Properties predicted by machine learning for materials that may not exist

| Crystal | Space group | Method | Valence-band spin-splitting coefficient α [eV Å] |
|---|---|---|---|
| C₉H₇NS₂ | P2₁/c | ML-r2SCAN with spin–orbit coupling | 0.000 |
| Rb2Ba5F12 | R-3m | ML-r2SCAN with spin–orbit coupling | 0.000 |